Surrogate-model predictions (not calculations):

With ML-r2SCAN with HSE06's shift, we obtain for non-crystalline ZnO–Ga$_{2}$O$_{3}$–In$_{2}$O$_{3}$ (54 mol% ZnO, 23.4 mol% Ga$_{2}$O$_{3}$, 22.6 mol% In$_{2}$O$_{3}$) (remark: a learned potential made the glass; this method failed a lab check) a n at 633 nm of 2.034.

With ML-r2SCAN with HSE06's shift, we obtain for non-crystalline (SiO$_{2}$)$_{0.907}$(Na$_{2}$O)$_{0.093}$ (remark: a learned potential made the glass; this method failed a lab check) a n at 633 nm of 1.474.

Calculations on amorphous Si53C22N17H8 at 2.497 g/cm³ with ML-r2SCAN with HSE06's shift (remark: a learned potential made the glass; this method failed a lab check) yield a n at 633 nm of 2.89.

Calculations on non-crystalline (Al$_{2}$O$_{3}$)$_{0.309}$(ZrO$_{2}$)$_{0.397}$(Y$_{2}$O$_{3}$)$_{0.162}$(BaO)$_{0.132}$ with ML-r2SCAN with HSE06's shift (remark: a learned potential made the glass; this method failed a lab check) yield a n at 633 nm of 1.898.

With ML-r2SCAN with HSE06's shift, we obtain for amorphous Si53Y47 oxynitride with 33% N (remark: a learned potential made the glass; this method failed a lab check) a n at 633 nm of 1.928.

With ML-r2SCAN with HSE06's shift, we obtain for non-crystalline (WO$_{3}$)$_{0.71}$(SiO$_{2}$)$_{0.29}$ (remark: a learned potential made the glass; this method failed a lab check) a n at 633 nm of 1.785.

With ML-r2SCAN with HSE06's shift, we obtain for amorphous Ta56In22La22 oxide (remark: a learned potential made the glass; this method failed a lab check) a n at 633 nm of 2.065.

Calculations on non-crystalline (SiO$_{2}$)$_{0.701}$(In$_{2}$O$_{3}$)$_{0.299}$ with ML-r2SCAN with HSE06's shift (remark: a learned potential made the glass; this method failed a lab check) yield a n at 633 nm of 1.738.

With ML-r2SCAN with HSE06's shift, we obtain for non-crystalline (Al$_{2}$O$_{3}$)$_{0.491}$(B$_{2}$O$_{3}$)$_{0.233}$(CaO)$_{0.276}$ (remark: a learned potential made the glass; this method failed a lab check) a n at 633 nm of 1.624.

Calculations on amorphous Hf92Lu8 oxynitride with 41% N with ML-r2SCAN with HSE06's shift (remark: a learned potential made the glass; this method failed a lab check) yield a n at 633 nm of 2.406.

Calculations on non-crystalline (Nb$_{2}$O$_{5}$)$_{0.653}$(TiO$_{2}$)$_{0.248}$(GeO$_{2}$)$_{0.099}$ with ML-r2SCAN with HSE06's shift (remark: a learned potential made the glass; this method failed a lab check) yield a n at 633 nm of 2.153.

Calculations on amorphous Co42Zr33Ta25 oxide with ML-r2SCAN with HSE06's shift (remark: a learned potential made the glass; this method failed a lab check) yield a n at 633 nm of 2.121.